Estimated by a model fitted to DFT

formula	system	functional	remark	(-2/-3) level measured from the valence band maximum [eV]
monoclinic HfO2	one Ta atom in place of a host Hf atom as a nearest neighbour of substitutional Fe on the Hf site	ML-predicted HSE06	shallow levels aren't counted	5.58